# Approximate values from a learned model for known or invented materials (not calculations)

[ML-r2SCAN with hybrid band edges] amorphous LuN on monolayer WSe2 (remark: a learned potential made the glass; this method failed a lab check): conduction-band offset ΔEc (LuN relative to WSe2) = 1.10 eV